Estimates for ideal, clean interfaces

Task: estimate the ML-predicted r²SCAN+rVV10 result for an orthorhombic YGe(001)/TiSi₂(111) [Fddd] junction.
Answer: work of separation W_sep 2.05 J/m²